These calculated values have been blurred a little, so none is exact

Compound  Symmetry  Case  Theory  Remark  Result
bixbyite In2O3  -  complex of N at a site normally held by O and substitutional Zn on the In site at nearest-neighbour separation  approximate HSE06  -  binding energy of the pair in charge state +3 2.65 eV
4H-SiC  -  Ga on Si's site next to a vacancy of Si  approximate HSE06  Ga_Si–v_Si(0) can rearrange into a lower defect; Ga_Si–v_Si can rearrange into a lower defect; v_Si can rearrange into a lower defect  binding energy in the neutral charge state 0.81 eV
α-quartz SiO2  P3221  boron at a silicon site next to substitutional fluorine on the oxygen sublattice  approximate HSE06  -  binding energy (positive if they attract) (B_Si(-1) + F_O(+1) → B_Si–F_O(0)) 2.74 eV
wurtzite GaN  -  Mn on the Ga sublattice directly beside the S_N substitutional defect  approximate HSE06  -  binding energy of the neutral pair 2.14 eV